Surrogate-model predictions

According to ML-HSE06, the O monovacancy as a nearest neighbour of one Cr atom in an interstitial position in α-Al2O3 (remark: shallow levels aren't counted) has an energy of the -1/-2 transition above the valence band top of 7.54 eV.
At the ML-predicted HSE06 level, the Bi_C-O_C pair in 4H-SiC shows a binding energy (positive if they attract) (Bi_C(-1) + O_C(0) → Bi_C–O_C(-1)) of 1.47 eV.
According to estimated HSE06, the Ni_Ga-K_i complex in beta-Ga2O3 (C2/m) (remark: shallow levels aren't counted) has a depth of the +1/0 level below the CBM of 3.1 eV.
At the ML-predicted HSE06 level, the Y_Hf-Co_i complex in HfO2 (Pca21) shows an energy gain upon Y_Hf(-1) + Co_i(-3) → Y_Hf–Co_i(-4) of -0.01 eV.